Output of a DFT surrogate for possibly hypothetical materials

CNi₁₆O₄₈Si₁₅ (P1, No. 1), calculated at 300 K / ML-r2SCAN+U / kL (no isotope scattering): 5.9 W/mK
AgAlMg₂S₄ (I-42m, No. 121) / ML-r2SCAN / isotopically pure average lattice thermal conductivity at 300 K (r2SCAN, BTE): 3.7 W/mK
Cd₇Hg₇Sr₂Te₃₂ (P2₁/m, No. 11) / ML-r2SCAN+rVV10 / isotopically pure average lattice thermal conductivity at 300 K (r2SCAN, BTE): 0.37 W/mK
AgTe₆Th₂Y (C2/m, No. 12), temperature: 300 / ML-r2SCAN / isotopically pure average lattice thermal conductivity at 300 K (r2SCAN, BTE): 0.92 W/mK
BiInK₃LiMgSb₂ (P-1, No. 2), calculated at 300 K / ML-r2SCAN+rVV10 / kL (no isotope scattering): 1.08 W/mK
In₁₀S₂₂Sr₄Te₃ (I-42m, No. 121), calculated at 300 K / ML-r2SCAN+rVV10 / kL (no isotope scattering): 0.69 W/mK
In(SeO3)Cl (P-1) / ML-r2SCAN / isotopically pure average lattice thermal conductivity at 300 K (r2SCAN, BTE): 2.82 W/mK
As₄CaNi₂O₂₄P₄Zn (I4, No. 79), calculated at 300 K / ML-r2SCAN+U / kL (no isotope scattering): 2.65 W/mK
Fe2AcP3O12 (P63/m), at 300 K / ML-r2SCAN+U / kL (no isotope scattering): 3.6 W/mK
InP₇Y₂Zn₆ (R3m, No. 160) / ML-r2SCAN / isotopically pure average lattice thermal conductivity at 300 K (r2SCAN, BTE): 4.9 W/mK
S₃Sr₂Zn (R3, No. 146) / ML-r2SCAN / isotopically pure average lattice thermal conductivity at 300 K (r2SCAN, BTE): 1.37 W/mK
F₈PbZn₃ (I4/mmm, No. 139), calculated at 300 K / ML-r2SCAN / kL (no isotope scattering): 2.17 W/mK
As₂Cd₂Mg (P-3m1, No. 164), calculated at 300 K / ML-r2SCAN / kL (no isotope scattering): 1.10 W/mK
SSe₂Zn₃ (Cc, No. 9), calculated at 300 K / ML-r2SCAN+rVV10 / kL (no isotope scattering): 15.9 W/mK
CdO₂Sr (I4₁/amd, No. 141), calculated at 300 K / ML-r2SCAN / kL (no isotope scattering): 5.9 W/mK
MgAl2GeP4 (I-42m) / ML-r2SCAN / isotopically pure average lattice thermal conductivity at 300 K (r2SCAN, BTE): 36 W/mK